Crystal, Symmetry, Case, Theory, Formation energy of a pair of neighbouring anti-site defects [eV]
ULiO3, "Pm-3m, no. 221", "Li and U on each other's sites, charge: 0", ML-r²SCAN+U, 2.61
Mo3IrB3, P4/mmm, "Mo and Ir on each other's sites, charge: 0", ML-r2SCAN, 1.09